Estimated by a model fitted to DFT

rhombohedral Zr3O(11-23)/tetragonal TaMoN(001) was studied in surrogate r2SCAN+rVV10, where its work of separation equals 3.17 J m⁻². tetragonal molybdenum dioxide (100)/rhombohedral antimony triiodide (01-12) was studied in surrogate r2SCAN+rVV10 (remark: this method failed a lab check: work of separation), where its work of separation equals 0.19 J m⁻². rhombohedral RbPrSe2(10-14)/rhombohedral neodymium aluminate (10-14) was studied in surrogate r2SCAN+rVV10, where its work of separation equals 0.79 J m⁻². Within surrogate r2SCAN+rVV10, tetragonal zirconium dihydride (112)/rhombohedral zinc hexafluorostannate (01-12) (remark: this method failed a lab check: work of separation) is found to have a work of separation of 2.46 J m⁻². La(001) on CaF2(110) (fluorite structure) was studied in surrogate r2SCAN+rVV10 (remark: this method failed a lab check: a work of adhesion's change between two substrates), where its work of separation equals 0.62 J m⁻². Within surrogate r2SCAN+rVV10, cubic HoMg(100)/cubic indium phosphide (100) (remark: this method failed a lab check: work of separation) is found to have a work of separation of 3.18 J m⁻². cubic gallium arsenide (110)/cubic SrN2O6(110) was studied in surrogate r2SCAN+rVV10, where its work of separation equals 0.3 J m⁻². tetragonal TaNi2(001)/orthorhombic ruthenium diantimonide (101) was studied in surrogate r2SCAN+rVV10 (remark: this method failed a lab check: work of separation), where its work of separation equals 3 J m⁻². Fd-3m CoCr2O4(100) on I-42d ZnSnP2(100) was studied in surrogate r2SCAN+rVV10, where its work of separation equals 1.64 J m⁻². Within surrogate r2SCAN+rVV10, P6/mmm NbB2(10-11) on P63/mmc Lu(10-10) is found to have a work of separation of 3.42 J m⁻². Within surrogate r2SCAN+rVV10, tetragonal zirconium dihydride (101)/cubic thorium dioxide (111) (remark: this method failed a lab check: work of separation) is found to have a work of separation of 0.87 J m⁻². Within surrogate r2SCAN+rVV10, Cmcm NiB(111) on P21/c Ba3P14(010) (remark: this method failed a lab check: work of separation) is found to have a work of separation of 0.91 J m⁻². R-3m PdCoO2(0001) on P3121 AlPO4(10-10) was studied in surrogate r2SCAN+rVV10 (remark: this method failed a lab check: work of separation), where its work of separation equals 1.26 J m⁻². cubic TiIr3(110)/hexagonal yttrium disilicide (10-11) was studied in surrogate r2SCAN+rVV10, where its work of separation equals 4.69 J m⁻². Within surrogate r2SCAN+rVV10, Ba(110) on Si2N2O(110) (sinoite structure) (remark: this method failed its lab check) is found to have a work of separation of 2.29 J m⁻². trigonal lanthanum oxide (0001)/tetragonal Ca4Sb2O(001) was studied in surrogate r2SCAN+rVV10, where its work of separation equals 0.8 J m⁻².